Estimates for ideal, clean interfaces

tetragonal TaRu(111) covered by orthorhombic MoP2(111) / ML-r2SCAN+rVV10 / work of separation: 4.05 J/m²
cubic Rb2O(111) covered by trigonal BaMg2Sb2(0001) / ML-r2SCAN+rVV10 / work of separation: 1.36 J/m²
rhombohedral BaSnF6(10-10) covered by rhombohedral Cr2O3(01-12) / ML-r2SCAN+rVV10 / work of separation: 0.77 J/m²
rhombohedral RbNdO2(0001) covered by hexagonal La(0001) / ML-r2SCAN+rVV10 (remark: this method failed a lab check: work of separation) / work of separation: 0.35 J/m²
I4/mmm MoSi2(110) on P-3m1 Er2O2Se(0001) / ML-r2SCAN+rVV10 (remark: this method failed a lab check: work of separation) / work of separation: 1.33 J/m²
cubic InP(111)A covered by cubic FeNi3(111) / ML-r2SCAN+rVV10 (remark: this method failed a lab check: work of separation) / work of separation: 2.57 J/m²
cubic NdHg(110) covered by tetragonal Zr5Te4(100) / ML-r2SCAN+rVV10 / work of separation: 1.29 J/m²
cubic ZnAl2O4(100) covered by cubic ZrRh3(100) / ML-r2SCAN+rVV10 (remark: this method failed a lab check: work of separation) / work of separation: 3.11 J/m²